Machine-learning estimates, not calculations

When the Be_Si-H_Si complex in 4H-SiC is calculated with ML-predicted HSE06, the binding energy of the neutral pair is 1.05 eV.
We ran ML-predicted HSE06 on an extra Na atom between lattice sites in the first coordination shell of the V_N defect in wurtzite GaN and found that its binding energy when E_F lies at the valence band's top is -1 eV.
When the C_As-Ge_Ga complex in zinc-blende GaAs is calculated with estimated HSE06, the pair binding energy at total charge 0 is 0.34 eV.
When a nearest-neighbor pair of a N interstitial and Cu substituting for Hf in monoclinic HfO2 (P21/c) is calculated with surrogate HSE06, the binding energy when E_F lies at the host's own trapped hole's level is 1.59 eV.
We ran ML-estimated HSE06 on N at an interstitial site and a single Ni interstitial on neighbouring sites in bixbyite In2O3 and found that its binding energy for E_F pinned at mid-gap is -0.12 eV.
We ran ML-estimated HSE06 on a complex of La substituting for Ge and an interstitial O atom at nearest-neighbour separation in α-Ge and found that its binding energy (positive if they attract) (between neutral defects) is 0.6 eV.
When the Cl_i defect paired with H at an interstitial site at nearest-neighbour distance in monoclinic ZrO2 (P21/c) is calculated with ML-estimated HSE06, the pair binding energy (Cl_i(0) + H_i(+1) → Cl_i–H_i(+1)) is 0.31 eV.
We ran ML-HSE06 on the Ti_Mo-W_Mo complex in 2H-MoS2 (P63/mmc) and found that its charge-conserving binding energy for Ti_Mo(-2) + W_Mo(0) → Ti_Mo–W_Mo(-2) is -0.15 eV.